{"compound": "monoclinic ZrTi₂C", "space_group": "No. 12", "method": "ML-r2SCAN meta-GGA", "lowest-energy plasmon [eV]": 17}
{"compound": "cubic WV₂", "space_group": "No. 227", "method": "ML-r2SCAN meta-GGA", "lowest-energy plasmon [eV]": 14}
{"compound": "hexagonal Y₂Cu₂Te", "space_group": "No. 187", "method": "ML-r2SCAN meta-GGA", "lowest-energy plasmon [eV]": 14}
{"compound": "ZrNb8S9", "space_group": "C2/m", "method": "ML-r2SCAN meta-GGA", "lowest-energy plasmon [eV]": 23}
{"compound": "tetragonal Gd₃Cu₇Ni₉Sn₄", "space_group": "No. 113", "method": "ML-r2SCAN meta-GGA", "lowest-energy plasmon [eV]": 14}
{"compound": "monoclinic RhSnGe₂", "space_group": "No. 11", "method": "ML-r2SCAN meta-GGA", "lowest-energy plasmon [eV]": 17}
{"compound": "tetragonal Y₂PdGe", "space_group": "No. 123", "method": "ML-r2SCAN meta-GGA", "lowest-energy plasmon [eV]": 13}
{"compound": "monoclinic Mg₇Ga₅", "space_group": "No. 12", "method": "ML-r2SCAN meta-GGA", "lowest-energy plasmon [eV]": 13}